Estimates for ideal, clean interfaces

When P63/mmc MgMoN2(10-12) on I-42d CdSnP2(100) is calculated with ML-estimated r2SCAN+rVV10, the work of separation is 1.11 J/m².